Estimates for ideal, clean interfaces

Calculations on Fm-3m CdO(100) on Fm-3m Li2O(111) with ML-r²SCAN+rVV10 yield a work of separation W_sep of 0.62 J/m².
With ML-r²SCAN+rVV10, we obtain for a film of Cr3C2(001) on LaRu2(110) a work of separation W_sep of 4.32 J/m².
With ML-r²SCAN+rVV10, we obtain for a film of HfGe2(010) on V6C5(0001) a work of separation W_sep of 3.97 J/m².
Calculations on a film of CuAl(10-1) on CrB(010) with ML-r²SCAN+rVV10 yield a work of separation W_sep of 4.09 J/m².
Calculations on a film of SrMg(100) on CuTe(001) with ML-r²SCAN+rVV10 yield a work of separation W_sep of 1.62 J/m².
With ML-r²SCAN+rVV10, we obtain for a film of cubic ZrO2(110) on YF3(010) a work of separation W_sep of 1.24 J/m².
Calculations on a film of Sr2NI(0001) on Sr2PdO3(001) with ML-r²SCAN+rVV10 yield a work of separation W_sep of 0.26 J/m².
With ML-r²SCAN+rVV10, we obtain for R-3c AlF3(01-12) on Ia-3 Sc2O3(100) a work of separation W_sep of 1.65 J/m².